Approximate values: calculated results with some random noise added.

For reference, the approximate DFT-r2SCAN binding energy Eb (energy cost of separating the pair) for (C_O–Hf_Al)⁻³ formed from C_O⁻² + Hf_Al⁻¹ for the C-Hf pair (C_O–Hf_Al) in corundum (Al2O3) (remark: C_O–Hf_Al(-3) has rearranged away from the named sites; the host may rearrange around C_O–Hf_Al(-3)) is 0.23 eV.
[approximate r²SCAN+rVV10] The energy per unit area to separate the interface into unrelaxed slabs for monolayer SnS2 on ZrC(100) (remark: the sheet didn't stay whole) is 0.80 J m-2.
In the case of the Al-Ti pair (Al_Hf–Ti_Hf) in orthorhombic HfO2 (hafnium oxide) (Pca2_1), the (-2/-3) charge transition level below the CBM from approximate DFT-HSE06 is about 0.76 eV.
The predicted valence-edge offset (hole barrier) for the GaN–a-Ti0.9Si0.1O2 interface (remark: a learned potential made the glass), using approximate r²SCAN with hybrid band edges, is about 1.3 eV.
Method: approximate PBE0; property: binding energy Eb (energy cost of separating the pair) for (C_N–C_Si)⁻¹ formed from C_N⁻¹ + C_Si⁰; structure: the C-C pair (C_N–C_Si) in beta-Si3N4; value: 1.15 eV.
What does approximate r²SCAN with HSE06 band edges give for the p-type SBH of ErH2 on 6H-SiC(0001) (remark: this method failed its lab check; 4f levels left out)? about 1.98 eV.
For the Ag(Hf) alloy at 800 K, we find the approximate DFT-r2SCAN E_seg at the most stable site to be 0.0 eV.
According to approximate HSE06 + SOC, the change in n-type Schottky barrier height for the boron dopant replacing germanium at film site 11, next to 5 Ni and 2 Ge atoms, in sample 2 of an amorphous Ni0.50Ge0.50 contact to germanium equals about 0.1 eV.
At the approximate DFT-r2SCAN level, the energy at the Si site in the second atomic layer of Si0.5Ge0.5 relative to the main interface site for the Si0.5Ge0.5/Ge(001) heterojunction with an interfacial Ge or Si atom replaced by C (impurity sheet density 1.55×10¹⁴ cm⁻²) (remark: the alloy is an ordered stand-in) is 0.0 eV.
With exchange and correlation described by approximate DFT-HSE06, the binding energy Eb (energy cost of separating the pair) for neutral defects for interstitial H next to interstitial O in beta-Ga2O3 (C2/m) (remark: the host may rearrange around H_i–O_i(0)) is 1.49 eV.
At the approximate r²SCAN+rVV10 with HSE06 band edges level, the valence band discontinuity ΔEv (positive if higher in Mo0.5W0.5S2) for a MoSSe/MoxW1−xS2 (x = 0.5) van der Waals heterostructure (remark: this method failed a lab check: barrier for holes) is about -0.72 eV.
What does approximate DFT-HSE06 give for the (0/-1) charge transition level above the VBM of the Al-F pair (Al_Si–F_i) in α-quartz SiO2 (remark: Al_Si–F_i(0) can rearrange into a lower defect; Al_Si–F_i can rearrange into a lower defect)? about 2.4 eV.
Going by approximate r²SCAN (VASP, relaxed, spin orbit: False), the bulk-to-site segregation energy for the antimony dopant replacing silicon at film site 1, next to 2 Ti and 3 Si atoms, in sample 2 of an amorphous Ti0.33Si0.67 contact to silicon should be -1.4 eV.
